These calculated values have been blurred a little, so none is exact.

Approximate HSE06 hybrid DFT energy barrier for three-dimensional migration for cobalt interstitial migration in GaP (1+ charge state, unpaired electrons: 2): about 0.9 eV.
The segregation energy relative to bulk germanium for Ge on (110) Si with Se substitution for either Ge or Si at the interface (1.59 x 10^14 cm^-2), according to approximate r2SCAN meta-GGA, is about 0.0 eV.
For the complex binding energy for neutral pair from neutral constituents (positive means attraction) for a germanium–oxygen divacancy in hexagonal GeO2 (remark: the host may rearrange around v_Ge–v_O(0); v_Ge–v_O(0) may not be converged; v_Ge–v_O can rearrange into a lower defect; v_Ge can rearrange into a lower defect), the approximate HSE06 hybrid DFT value is about 3.75 eV.
The approximate HSE06 hybrid DFT number for the complex binding energy for (Li(Ga)-Zr(Ga))^{0} formed from Li(Ga)^{-} + Zr(Ga)^{+} (positive means attraction) of Li on Ga's site next to Zr on Ga's site in beta-Ga2O3 (C2/m) is 1.29 eV.
The electron Schottky barrier that approximate r²SCAN+rVV10 with HSE06 band edges assigns to cubic CoAl(110)/trigonal Li2ZrF6(10-10) (remark: this method failed a lab check: a barrier's change between two metals on one substrate) is 3.36 eV.
Evaluating the ΔΦBn for the boron impurity occupying silicon site 1 in plane 3, surrounded by 4 Si, at an amorphous Ti0.50Si0.50 contact on silicon (sample 14) with approximate HSE06 + SOC gives 0.51 eV.
In approximate r²SCAN+rVV10, the unrelaxed W_sep associated with 1L WS2 contacted by Y(10-10) is about 1.89 J m⁻².
We consider interstitial oxygen at the interface of Si0.75Ge0.25 grown on (001)-oriented silicon (1.69 x 10^14 cm^-2) (remark: the alloy is an ordered stand-in; a nearly equal site gives another shift), for which the approximate HSE06 hybrid DFT interfacial segregation energy relative to bulk Si0.75Ge0.25 is 0.0 eV.
For lithium at the zinc position adjacent to sulfur at the oxygen position in ZnO (remark: Li_Zn–S_O(+5) can rearrange into a lower defect; Li_Zn–S_O(+5) may not be converged; a level of Li_Zn(0) may be missing; Li_Zn probably holds its hole too weakly here; the host may rearrange around S_O(+2)), the complex binding energy for Fermi energy at the valence band edge (positive means attraction) at the approximate HSE06 hybrid DFT level of theory is about 3.4 eV.
Question: For P21/m TiS3(001) on Pbca HfO2(001), what is the CBO (film relative to the substrate) in approximate r²SCAN+rVV10 with HSE06 band edges? Answer: -1.76 eV.
We report the approximate HSE06 hybrid DFT complex binding energy for (C(Al)-Y(Al))^{2+} formed from C(Al)^{2+} + Y(Al)^{0} (positive means attraction) for carbon at the aluminum position adjacent to yttrium at the aluminum position in sapphire (Al2O3) as about 0.82 eV.
If approximate HSE06 hybrid DFT is used for interstitial H next to interstitial H in HfSiO4 (I41/amd), the resulting (2+/0) level's depth below the conduction band minimum is 2.84 eV.
The approximate r²SCAN+rVV10 with HSE06 band edges prediction for the CBO (top layer relative to the bottom layer) of MgBr2 on PtSeS is about 2.53 eV.
